Surrogate-model predictions

Crystal, Symmetry, System, Functional, Remark, Result
anatase TiO2, I41/amd, Co interstitial and the Nb-on-Ti substitution side by side, ML-HSE06, shallow levels aren't counted, +3/+2 charge-state transition energy above the VBM 2.64 eV
diamond (C), -, complex formed by vanadium in an interstitial position and a substitutional Mg atom, estimated hybrid DFT (HSE06), shallow levels aren't counted, acceptor ionization energy (0/-1) 3.66 eV
bixbyite In2O3, -, Al on In's site next to S on O's site, surrogate HSE06, shallow levels aren't counted, transition level above valence band (+6/+4) 0.69 eV
"hafnon, HfSiO4", -, N on the O site beside Be on the Si site, ML-predicted HSE06, shallow levels aren't counted, transition level above valence band (+5/+4) 0.49 eV
fluorite CaF2, -, nearest-neighbor pair of Si in place of one Ca atom and S replacing a F atom, estimated HSE06, shallow levels aren't counted, "+6/+5 level, VBM-referenced 0.14 eV"
c-BN, -, Li_B-V_B complex, ML-estimated HSE06, shallow levels aren't counted, position of the 0/-1 level above the VBM 1.6 eV
bixbyite Sc2O3, -, complex of fluorine at an oxygen site and yttrium replacing a scandium atom, ML-HSE06, shallow levels aren't counted, energy of the +1/0 transition above the valence band top 5.18 eV
4H-SiC, -, As substituting for Si in the first coordination shell of Mg occupying one Si site, surrogate HSE06, shallow levels aren't counted, transition level above valence band (0/-1) 0.8 eV
β-Ga2O3, C2/m, 1NN complex of the Ga monovacancy with the Co_i defect, ML-HSE06, shallow levels aren't counted, location of ε(+1/0) above the valence band edge 1.02 eV
InGaZnO4, P2/m, "Ga on the Zn sublattice in the first coordination shell of Be occupying one In site, an ordered alloy", estimated HSE06, shallow levels aren't counted, position of the +1/0 level above the VBM 0.47 eV
monoclinic HfO2, P21/c, Br on O's site next to Ca on Hf's site, ML-estimated HSE06, shallow levels aren't counted, energy of the +1/-1 transition above the valence band top 1.44 eV
molybdenite (MoS2), P63/mmc, nearest-neighbor pair of substitutional lanthanum on the molybdenum sublattice and substitutional boron on the molybdenum sublattice, ML-HSE06, shallow levels aren't counted, ε(0/-1) referenced to the valence band edge 0.4 eV
monoclinic ZrO2, P21/c, chromium interstitial beside tantalum at a zirconium site, surrogate HSE06, shallow levels aren't counted, energy of the 0/-1 transition above the valence band top 4.79 eV
ZrSiO4, I41/amd, first-neighbour pair formed by one Li atom in place of a host Zr atom and the Li interstitial, ML-estimated HSE06, shallow levels aren't counted, thermodynamic 0/-2 level above the valence band 1.26 eV
aluminum nitride (AlN), -, vanadium in an interstitial position next to K in an interstitial position, surrogate DFT-HSE06, shallow levels aren't counted, transition level above valence band (+3/+2) 2.14 eV
θ-Al2O3, -, complex of Cd at a site normally held by Al and Zr at a site normally held by Al at nearest-neighbour separation, ML-HSE06, shallow levels aren't counted, thermodynamic +1/0 level above the valence band 0.5 eV
alpha-BeO, -, Si on O's site next to Te on O's site, ML-estimated HSE06, shallow levels aren't counted, +2/+1 level relative to the VBM 3.34 eV
α-quartz SiO2, P3221, one Hf atom in place of a host Si atom as a nearest neighbour of substitutional Be on the Si site, ML-predicted HSE06, shallow levels aren't counted, position of the -1/-2 level above the VBM 3.35 eV
zinc-blende ZnSe, F-43m, Li substituting for Zn immediately neighbouring substitutional Na on the Zn site, surrogate HSE06, shallow levels aren't counted, ε(-1/-2) − E_V 0.34 eV
wurtzite GaN, -, K_Ga substitution beside F at a N site, estimated HSE06, shallow levels aren't counted, +1/0 charge-state transition energy above the VBM 0.51 eV
zinc-blende ZnS, -, 1NN complex of the S vacancy with a single O atom replacing S, surrogate HSE06, shallow levels aren't counted, +2/0 charge-state transition energy above the VBM 1.58 eV
β-Si3N4, P63/m, nearest-neighbour pair of an interstitial Li atom and Mg on the Si sublattice, ML-estimated HSE06, shallow levels aren't counted, "0/-1 level, VBM-referenced 0.77 eV"
zinc-blende GaP, -, Cl interstitial as a nearest neighbour of one Li atom in place of a host Ga atom, surrogate HSE06, shallow levels aren't counted, E(-2/-3) − E_VBM 2.05 eV
zinc-blende GaAs, -, nearest-neighbor pair of Si in place of one As atom and a Mo_Ga substitution, ML-estimated HSE06, shallow levels aren't counted, transition level above valence band (+1/0) 0.55 eV
silicon, -, nearest-neighbor pair of germanium at a silicon site and substitutional silver on the silicon sublattice, estimated HSE06, shallow levels aren't counted, transition level above valence band (0/-1) 0.79 eV
tetragonal SrTiO3, -, Nb at a site normally held by Ti next to Cl at an interstitial site, ML-HSE06, shallow levels aren't counted, thermodynamic +2/+1 level above the valence band 1.65 eV
fluorite CeO2, -, complex of an interstitial Cu atom and the Mg-on-Ce substitution at nearest-neighbour separation, ML-HSE06, shallow levels aren't counted, transition level above valence band (+1/0) 1.01 eV
rutile SnO2, -, Ta_Sn-Y_Sn complex, surrogate HSE06, shallow levels aren't counted, +1/0 charge-state transition energy above the VBM 0.39 eV
zinc-blende InP, F-43m, Mn on the In sublattice next to Na substituting for In, ML-estimated HSE06, shallow levels aren't counted, ε(-1/-2) above the valence band maximum 0.78 eV
zinc-blende GaSb, -, Zn on Ga's site next to interstitial C, ML-predicted HSE06, shallow levels aren't counted, position of the +1/-1 level above the VBM 0.3 eV